Predictions of a model fitted to DFT for known or invented materials (not calculations)

[ML-HSE06, on the structure from r²SCAN+U, of the electrons alone, at long wavelengths] CuAuCrO5 in P-1: refractive index anisotropy (Δn) = 0.58
[ML-r2SCAN] Sn₃PdCa in I4mm, no. 107: interband ε_2 at 1.25 eV = 26
[ML-r2SCAN] NiCuZn₄O₆(010) in Imm2, no. 44: occupied surface-state energy relative to the VBM = 0.19 eV
[ML-HSE06 + spin-orbit coupling] junction between CdMgTe (31.25% Cd) and CdTe, (001) orientation, at the in-plane lattice constant of InSb: predicted energy gap of the first layer = 2.3 eV
[ML-r2SCAN] Y2CF in R-3m: imaginary part of the relative permittivity at 633 nm = 3
[ML-r2SCAN] AgGa₂Ca₂ in C2/c, no. 15: elastic modulus = 65 GPa
[ML-r2SCAN] Zn₁₃Ru in C2/m, no. 12: ρλ along the most favorable axis = 15 ×10⁻¹⁶ Ω m²
[ML-r2SCAN] Sc2HfZn in Fm-3m: reflectance at the local minimum of the reflection spectrum = 44 %
[ML-r²SCAN + spin-orbit coupling] CaSiAs₂ in I-42d, no. 122: SOC-induced conduction-band spin splitting = 1 meV
[ML-r²SCAN with HSE06 band edges] Sr2CuO2F in R-3m, Ho on Sr's site, in the growth that favours it most (remark: further charges may be stable): E_form at the VBM (q = -1) = 6.6 eV
[ML-r2SCAN] GdLi₂Te₂Se in P1, no. 1: maximum k_t² = 1.2 %
[ML-r²SCAN+U shifted to the HSE06 gap] Sc₂SnMgO₆ in R-3, no. 148: η_max of an ideal 0.5 μm thick solar cell (direct transitions only) = 0 %